# Learned estimates of DFT results

rhombohedral Mg3Ga4O9 (magnesium gallium oxide) in R3m; ML-r2SCAN meta-GGA; high-frequency dielectric constant ε∞ (r2SCAN) 3.48
BaZrF6 in R-3m, (11-20) surface, from the bulk band edges; ML-r2SCAN meta-GGA; VBM depth below vacuum 9.59 eV
orthorhombic Sr3AsN in Imma, Sr–As antisite pair, charge: 0; ML-r2SCAN meta-GGA; total energy change on exchanging the positions of two nearby atoms 6.19 eV
monoclinic Mn-Co-Pt compound Mn2CoPt8 in C2/m; ML-r2SCAN meta-GGA; modulus of rigidity 82 GPa
amorphous SiO2/HfO2 with an oxide layer of 50% Eu and 50% Sm; ML-r2SCAN meta-GGA (remark: a learned potential made the glass; this method failed a lab check; the HfO2 is largely crystalline); ΔVt -0.466 V
tetragonal Ga2BiSb (gallium bismuth antimonide) in I-42d, (001) facet; ML-r²SCAN+rVV10; E_surf 0.69 J/m^2
TeO2 (100) (P4_12_12) covered by MgSe (100) (Fm-3m); ML-r²SCAN+rVV10 with HSE06 band edges; valence band offset (MgSe relative to TeO2) 1.87 eV
AlSi3N5 in P-43m; ML-HSE06 hybrid DFT; predicted energy gap 4.33 eV
monoclinic BiIr2O7 (bismuth iridium oxide) in P2_1/c, (10-1) facet; ML-RPBE; ΔE_N (RPBE) 1.53 eV
orthorhombic VCoB3 (vanadium cobalt boride) in Cmcm, (010) facet; ML-r2SCAN meta-GGA; E_surf 2.68 J/m^2
I-42d AgAlS2(101) on F-43m GaN(110); ML-r²SCAN+rVV10 with HSE06 band edges; valence band offset (AgAlS2 relative to GaN) 0.65 eV
orthorhombic RbNiPaS3 (rubidium nickel protactinium sulfide) in Cmcm; ML-r2SCAN meta-GGA (remark: without LO-TO splitting); highest optical phonon frequency at Γ 353 cm⁻¹
triclinic Zr2F3KN8O2 in P-1; ML-r²SCAN+rVV10 (remark: without LO-TO splitting); highest optical phonon frequency at Γ 2237 cm⁻¹
Ir4Si5 (001) (P2_1/m) covered by CuAlO2 (01-12) (R-3m); ML-r²SCAN+rVV10 (remark: this method failed a lab check); work of separation per unit area 1.54 J/m^2
melt-quenched amorphous silicon zirconium lanthanum phosphorus oxide (Si0.34Zr0.26La0.2P0.2O2); ML-r²SCAN with HSE06's shift (remark: a learned potential made the glass; this method failed a lab check); predicted Tauc gap energy ET 5.88 eV
trigonal Ba3Ga2SnO8 (barium gallium tin oxide) in P-3m1, substitutional bismuth impurity at the oxygen site (BiO); ML-r²SCAN with HSE06 band edges (remark: further charges may be stable); acceptor ionization energy (0/1-) 3.03 eV
tetragonal Ca2RhPtN (calcium rhodium platinum nitride) in P4/mmm; ML-r2SCAN meta-GGA; predicted energy gap 0.00 eV
hexagonal Tb2GdZn3O5 (terbium gadolinium zinc oxide) in P-6m2, neutral gadolinium monovacancy (VGd), Gd-rich limit; ML-r2SCAN meta-GGA; formation enthalpy 5.35 eV
triclinic C9H14N4NiS4 in P-1; ML-HSE06 hybrid DFT; predicted energy gap 2.57 eV
CaSnO3 (001) (Pnma) covered by AgCl (100) (Fm-3m); ML-r²SCAN+rVV10 (remark: this method failed a lab check); work of separation per unit area 0.98 J/m^2
interface of In0.3125Al0.25Ga0.4375As with In0.8125Ga0.1875As0.1875P0.8125 (substrate: InP(001)); ML-HSE06 with spin–orbit coupling (remark: this method failed a lab check); conduction band offset (In0.8125Ga0.1875As0.1875P0.8125 relative to In0.3125Al0.25Ga0.4375As) -0.07 eV
a-Fe-Ta-B (17 at.% Ta and 9 at.% B, balance Fe); ML-r2SCAN meta-GGA (remark: a learned potential made the glass; the modulus is about 15% above a fully relaxed glass's); elastic modulus (E) 154 GPa
single-layer phosphorene supported on TaN (110); ML-r²SCAN+rVV10 with HSE06 band edges (remark: this method failed a lab check); Schottky barrier Φn 0.57 eV
rhombohedral Mo3C2 (molybdenum carbide) in R-3m, (10-11) facet; ML-r2SCAN meta-GGA; E_surf 2.63 J/m^2